crystal, space group, system, theory, remark, result
Ca3Au on diamond(001), -, -, ML-r2SCAN with HSE06 band edges, this method failed a lab check, electron barrier height 4.35 eV
(102)-oriented AgCd2AlSe4 surface, No. 121, from the bulk band edges, ML-HSE06, -, ionisation energy 6.32 eV
(11-20)-oriented CuAu6In3 surface, No. 148, -, ML-r2SCAN, -, WF 4.52 eV
LaCo2Al10, No. 63, -, ML-r2SCAN, -, estimated VBM–CBM gap 0.00 eV